Calculated results with some random noise added

{"formula": "rutile TiO2", "case": "Ga on Ti's site next to Nb on Ti's site", "xc": "approximate HSE06", "remark": "sensitive to the host's soft mode", "defect-pair binding energy for Ga_Ti(-1) + Nb_Ti(+1) → Ga_Ti–Nb_Ti(0) [eV]": 0.45}
{"formula": "zinc-blende ZnSe", "case": "N at a site normally held by Se adjacent to a single N atom replacing Se", "xc": "approximate HSE06", "remark": "the host may rearrange around N_Se–N_Se(+2)", "energy of the +3/+2 transition above the valence band top [eV]": 0.24}
{"formula": "ferroelectric orthorhombic HfO2", "case": "Sr at a site normally held by Hf next to one Ti atom in place of a host Hf atom", "xc": "approximate HSE06", "remark": "the host may rearrange around Sr_Hf–Ti_Hf(+1); the host may rearrange around Sr_Hf–Ti_Hf(0)", "ε(+1/0) referenced to the valence band edge [eV]": 0.62}
{"formula": "HfSiO4", "sg": "I41/amd", "case": "interstitial W atoms in the +2 charge state, zircon-type, unpaired electrons: 2", "xc": "approximate HSE06", "kinetic barrier to long-range diffusion (along [0 0 1]) [eV]": 1.23}
{"formula": "La2O3", "sg": "P-3m1", "case": "Mg in interstitial configuration, q = +2, hexagonal", "xc": "approximate r2SCAN", "remark": "The lowest form's or the saddle's largest moves, in the smaller cell and then in HSE06, add up to over 0.8 Å, so HSE06's value is less sure", "rate-limiting migration barrier (within the (0 0 1) plane) [eV]": 0.4}
{"formula": "wurtzite GaN", "sg": "P63mc", "case": "complex of substitutional As on the N site and the Fe_Ga substitutional defect at nearest-neighbour separation", "xc": "approximate HSE06", "reaction energy gain for As_N(+1) + Fe_Ga(0) → As_N–Fe_Ga(+1) [eV]": 0.45}
{"formula": "wurtzite BeO", "case": "B on Be's site next to a vacancy of Be", "xc": "approximate HSE06", "remark": "some electrons of B_Be–v_Be(-5) may be the host's own; B_Be–v_Be(-5) may not be converged", "binding energy (positive if they attract) (B_Be(-3) + v_Be(-2) → B_Be–v_Be(-5)) [eV]": -2.14}
{"formula": "cubic ZnS", "case": "nearest-neighbour configuration of the S monovacancy and substitutional Na on the Zn site", "xc": "approximate HSE06", "binding energy (positive if they attract) (Na_Zn(-1) + v_S(+2) → Na_Zn–v_S(+1)) [eV]": 1.69}
{"formula": "monoclinic ZrO2", "case": "nearest-neighbor pair of a magnesium atom occupying a zirconium site and hafnium at a zirconium site", "xc": "approximate HSE06", "remark": "the host may rearrange around Hf_Zr–Mg_Zr(+1)", "E(+1/0) − E_VBM [eV]": 1.11}
{"formula": "quartz (SiO2)", "sg": "P3221", "case": "As_Si-Ga_Si pair", "xc": "approximate HSE06", "energy gain upon As_Si(-1) + Ga_Si(-1) → As_Si–Ga_Si(-2) [eV]": -0.88}
{"formula": "α-Al2O3", "case": "C substituting for Al adjacent to Hf substituting for Al", "xc": "approximate HSE06", "remark": "C_Al–Hf_Al(-4) can rearrange into a lower defect; C_Al–Hf_Al(-4) has rearranged away from the named sites; the host may rearrange around C_Al–Hf_Al(-4); C_Al–Hf_Al(-4) may not be converged; the host may rearrange around C_Al(-3)", "pair binding energy at total charge -4 [eV]": 4.25}
{"formula": "beta-Ga2O3", "case": "Be on Ga's site", "xc": "approximate HSE06", "ε(0/-1) − E_V [eV]": 0.91}